Learned estimates of DFT results for materials that may not exist (not simulated directly)

| Formula | Symmetry | Case | Functional | Tunnelling percent of conductivity |
|---|---|---|---|---|
| tetragonal AlCoSiS₅ | P4₂/nmc | calculated at 300 K | ML-r2SCAN+rVV10 | 1.6 |
| hexagonal La₃CdInS₇ | P6₃ | calculated at 300 K | ML-r2SCAN meta-GGA | 18.9 |
| triclinic BaSn₇P₁₀ | P1 | calculated at 300 K | ML-r2SCAN meta-GGA | 7.5 |
| tetragonal BVAsO₆ | P4₂nm | calculated at 300 K | ML-r2SCAN+U | 2.5 |
| trigonal Tl₂CaSe₂S₆ | P3̄ | calculated at 300 K | ML-r2SCAN+rVV10 | 31.6 |
| monoclinic FeSbO₂Sr₂ | C2/c | calculated at 300 K | ML-r2SCAN+U | 5.1 |
| orthorhombic NaBi₃O₄I₂ | Amm2 | calculated at 300 K | ML-r2SCAN meta-GGA | 10.6 |
| rhombohedral RbNbO₃ (rubidium niobate) | R3̄c | calculated at 300 K | ML-r2SCAN meta-GGA | 16.2 |
| cubic HfC (hafnium monocarbide) | F4̄3m | calculated at 300 K | ML-r2SCAN meta-GGA | 0.0 |
| rhombohedral BiAsO₃ | R3c | calculated at 300 K | ML-r2SCAN meta-GGA | 13.2 |
| monoclinic GaF₄ | C2/c | calculated at 300 K | ML-r2SCAN+U+rVV10 | 13.2 |
| tetragonal ordered Li₀.₇₅K₀.₂₅O | I4̄2m | calculated at 300 K | ML-r2SCAN meta-GGA | 13.3 |